BaAlBO4 (20-1) [P21/c] was studied in ML-DFT-r2SCAN, where its valence band maximum below the vacuum level equals 5.2 eV.

Within ML-r2SCAN+rVV10, AgZn2InS4 (001) [P21/c] is found to have a valence band maximum below the vacuum level of 6.1 eV.

Ti12Sn3GeO32 (010) [C2] was studied in ML-DFT-r2SCAN, where its valence band maximum below the vacuum level equals 7.7 eV.

Within ML-DFT-r2SCAN, CaNiSi2O6 (010) [Aem2] is found to have a valence band maximum below the vacuum level of 6.0 eV.

Rb2K2ZrPo4 (010) [Cmcm] was studied in ML-r2SCAN+D4, where its valence band maximum below the vacuum level equals 3.8 eV.

Within ML-DFT-r2SCAN, KRbRe2O8 (01-1) [P-1] is found to have a valence band maximum below the vacuum level of 7.6 eV.

The (110) surface of TeMoO6 [C2] was studied in ML-r2SCAN+U+rVV10, where its valence band maximum below the vacuum level equals 8.8 eV.

Cs3NaNbInS6 (110) [Cmc21] was studied in ML-DFT-r2SCAN, where its valence band maximum below the vacuum level equals 4.4 eV.